Neural-network predictions (not calculations):

Compound, Space group, Functional, Remark, Result
amorphous Ge2Dy2O7/4H-SiC heterojunction, -, ML-r2SCAN with hybrid band edges, a learned potential made the glass; this method failed a lab check; 4f levels left out, electron barrier 0.22 eV
C3 O6 Pu2, C2/m, ML-r2SCAN, -, electron effective mass 15.7 electron masses